We used a machine-learned model to estimate what the named method would give for every value below; these are not calculations or measurements. Some random noise has been added.

This section concerns a film of tantalum(110) on baddeleyite-structured hafnium oxide (001) with oxygen at a dose of 2.5e14 cm^-2 at the interface (remark: this method failed a lab check: a work of adhesion's change between two substrates), whose work of separation in ML-r2SCAN+rVV10 is 2.40 J/m^2.
When tin(100) on C49-structured titanium disilicide (010) with 8.0 carbon atoms per square nanometre between them (remark: not checked against measurements) is treated with ML-r²SCAN, the relaxed interfacial work of separation is about 0.9 J/m^2.
Using ML-r²SCAN, we find that the work of separation for CuZn(110) deposited over 2.1 carbon atoms per square nanometre on Mg-terminated potassium magnesium fluoride (001) (remark: not checked against measurements) is about 0.2 J/m^2.
Using ML-r²SCAN, we find that the interfacial work of separation (both surfaces relaxed, impurity retained by the one that binds it more strongly) for nickel(001) on N-terminated ε-TaN-structured tantalum nitride (11-21) with 1.1e15 atoms/cm² of oxygen where the two meet (remark: not checked against measurements) is 0.8 J/m^2.
The ML-r2SCAN+rVV10 number for the relaxed work of separation (cost per unit area of detaching the film, with the impurity on the more favourable face) of tungsten(110) deposited over 10.5 nitrogen atoms per square nanometre on α-cristobalite-structured silica(111) (remark: this method failed a lab check: a work of adhesion's change between two substrates) is 0.6 J/m^2.
For gold(111) in contact with vanadium carbide (001) across an interface containing 1.4e15 atoms/cm² of hydrogen (remark: this method has passed no lab check, and failed one on pairs that react), ML-r2SCAN+rVV10 gives the relaxed film-substrate work of separation as 0.7 J/m^2.
According to ML-r²SCAN, the relaxed work of separation (cost per unit area of detaching the film, with the impurity on the more favourable face) for Al3Sc(111) deposited over sulfur at a dose of 1.4e15 cm^-2 on hafnium carbide (001) (remark: not checked against measurements) equals 1.9 J/m^2.
The value we adopt for the ML-r²SCAN relaxed separation energy per unit area of nickel(001) on baddeleyite-structured zirconia(-111) with hydrogen impurities at 6.8e14 cm⁻² trapped beneath the film (remark: not checked against measurements) is 0.6 J/m^2.
In the ML-r2SCAN+rVV10 description of molybdenum(110) on lanthanum aluminate (10-14) with 7.4e14 atoms/cm² of titanium trapped beneath the film (remark: this method failed a lab check: a work of adhesion's change between two substrates), the relaxed separation work is 2.12 J/m^2.
The ML-r2SCAN+rVV10 work of separation (relaxed separated slabs minus the joined interface, per unit area, with the impurity on its preferred side) for nickel monoaluminide (110) on nickel monosilicide (111) with oxygen at a coverage of 0.28 ML trapped beneath the film (remark: this method has passed no lab check, and failed one on pairs that react) is about 2.3 J/m^2.
When chromium(110) on Sn-terminated zirconium tin carbide (0001) with 9.2 manganese atoms per square nanometre where the two meet (remark: this method has passed no lab check, and failed one on pairs that react) is treated with ML-r2SCAN+rVV10, the relaxed separation energy per unit area is 3.1 J/m^2.
For indium(101) on strontium molybdate(IV) (110) with an amount of chromium equivalent to 1 ML between them (remark: not checked against measurements), the ML-r²SCAN relaxed adhesion energy (work per area to split the interface, minimized over which surface keeps the impurity) is 2.3 J/m^2.
